# A fitted model's guesses for real and hypothetical materials

According to ML-r2SCAN+rVV10, bilayer LaOI (remark: this method failed a lab check) has a work of adhesion (W_ad) of 0.257 J/m^2.

At the ML-r2SCAN+rVV10 level, the (1 0 2) face of orthorhombic MgCd₂Sb₆ [F222] shows an ionisation energy of 4.72 eV.

According to ML-r2SCAN, without spin-orbit coupling, over all directions, tetragonal CaMgCd₂Se₄ [P4̄] has a m_e* of 0.219 m_e.

According to ML-r2SCAN with HSE06 band edges, a Nb₃Au₂ contact on AlN(0001̄) (remark: this method failed a lab check) has an n-type barrier height of 2.29 eV.

At the ML-r2SCAN meta-GGA level, Ca8ScPdRh [P4] shows a bare plasma frequency ω_pl of 2.23 eV.

At the ML-HSE06 hybrid DFT level, orthorhombic Gd₂(CO₃)₂(C₂O₄)·2H₂O [Amm2] shows an estimated VBM–CBM gap of 5.49 eV.

According to ML-r2SCAN with HSE06's shift, amorphous silicon hafnium oxynitride (Hf/(Si+Hf) = 0.22, N/(N+O) = 0.23) (remark: a learned potential made the glass; this method failed a lab check) has an estimated E_Tauc of 4.78 eV.

At the ML-r2SCAN meta-GGA level, AcZrNbO6 [P-31c] shows a static dielectric constant ε_0 of 26.1.

At the ML-r2SCAN meta-GGA level, trigonal V₁₀Co₆Sb [P3̄1m] shows a modulus of rigidity of 92 GPa.

According to ML-r2SCAN meta-GGA, the (0 1 0) face of orthorhombic Li₂MnSiSe₄ [Pmn2₁] (from the bulk band edges) has an ionisation energy of 5.75 eV.

At the ML-r2SCAN meta-GGA level, Y3Sb on amorphous ZrO2 (remark: a learned potential made the glass) shows an unrelaxed work of separation of 3.93 J/m^2.

According to ML-r2SCAN meta-GGA, the (114) surface of Co16Br2Cl [P-4m2] has an E_surf of 0.52 J/m^2.

At the ML model of a dielectric-dependent hybrid+SOC level, the interface of β-Ga₂O₃ with β-Al₀.₇₅In₀.₅Ga₀.₇₅O₃ grown on β-AlIn₀.₂₅Ga₀.₇₅O₃(001) (remark: this method failed a lab check) shows a valence band step from β-Al₀.₇₅In₀.₅Ga₀.₇₅O₃ to β-Ga₂O₃ of -0.16 eV.

According to ML-r2SCAN meta-GGA, orthorhombic KRb₂F₃ [Immm] has a m_e* of 0.50 m_e.

According to ML-DD-RSH-CAM, a Mg-for-Zn substitution (Mg(Zn)) in monoclinic ordered ZnTe₀.₅Se₀.₅ [Cm] (remark: further charges may be stable) has a (−/0) CTL above the VBM of 2.56 eV.

According to ML-HSE06 hybrid DFT, a La-for-Hg substitution (La(Hg)) in cubic ordered Mg₀.₂₅Hg₀.₇₅Se [P4̄3m] (remark: further charges may be stable) has a (0/+) CTL above the VBM of 0.76 eV.